Surrogate-model predictions

| crystal | functional | remark | result |
|---|---|---|---|
| Os(0001) bonded to C-terminated Ti$_3$AlC(001) | ML-r2SCAN+rVV10 | this method has passed no lab check, and failed one on pairs that react | ideal work of separation (W$_{sep}$) 4.67 J m⁻² |
| Hf$_5$Ge$_3$(10$\bar{1}$0)/WSe$_2$(0001) | ML-r2SCAN+rVV10 | this method failed a lab check: work of separation | separation work 1.37 J m⁻² |
| AlB2-type YSi$_2$(10$\bar{1}$1)/trigonal Si$_3$N$_4$(10$\bar{1}$0) | ML-r2SCAN+rVV10 | this method failed a lab check: work of separation | separation work 1.86 J m⁻² |
| R-3m NaLuS2(10-14) on Pm-3m SrTiO3(100) | ML-r2SCAN+rVV10 | - | separation work 1.65 J m⁻² |
| NdCd(100)/CrO$_2$(110) | ML-r2SCAN+rVV10 | - | separation work 4.09 J m⁻² |
| MgAu(110)/SnO$_2$(101) | ML-r2SCAN+rVV10 | this method failed a lab check: work of separation | separation work 2.4 J m⁻² |
| P63/mmc AuSn(10-11) on C2/m NbAs2(20-1) | ML-r2SCAN+rVV10 | - | separation work 1.62 J m⁻² |
| YPd$_3$(111)/V$_3$Ge(111) | ML-r2SCAN+rVV10 | - | separation work 3.3 J m⁻² |
| Ti$_3$O(10$\bar{1}$0)/Ag(111) | ML-r2SCAN+rVV10 | - | separation work 2.37 J m⁻² |
| I-42m V3S(101) on Pbcn Mo2C(010) | ML-r2SCAN+rVV10 | - | separation work 4.92 J m⁻² |
| MoP(10$\bar{1}$0)/MgGeO$_3$(110) | ML-r2SCAN+rVV10 | this method failed a lab check: work of separation | separation work 0.6 J m⁻² |
| Ni(001) on Ta-ended TaB2(0001) (aluminium diboride structure) | ML-r2SCAN+rVV10 | this method has passed no lab check, and failed one on pairs that react | ideal work of separation (W$_{sep}$) 5.43 J m⁻² |